Machine-learning estimates for materials that may not exist:

Q: What does ML-HSE06 hybrid DFT give for CeLaMgBiO6 (I-4)?
A: The high-frequency polarizability α∞ is 19.2 Å³ per formula unit.